Surrogate-model predictions

Task: estimate the ML-r²SCAN+rVV10 result for Ce(111) in contact with Ga-terminated Ti2GaC(0001) (remark: this method has passed no lab check, and failed one on pairs that react).
Answer: W_sep 2.83 J m⁻²

Task: estimate the ML-r²SCAN+rVV10 result for fluorite ThO2(111) on β-Lu2Si2O7(110).
Answer: W_sep 1.33 J m⁻²

Task: estimate the ML-r²SCAN+rVV10 result for cubic SrMg(111) on cubic TiPtGe(110) (remark: this method failed a lab check: work of separation).
Answer: W_sep 2.31 J m⁻²

Task: estimate the ML-r²SCAN+rVV10 result for monoclinic Co2Al9(001) on chalcopyrite MgGeAs2(001) (remark: this method failed a lab check: work of separation).
Answer: W_sep 2.2 J m⁻²